compound  symmetry  theory  first moment of the normalized phonon density of states [cm-1]
Cd₄O₅Sr  I4/m, tetragonal  ML-r²SCAN  225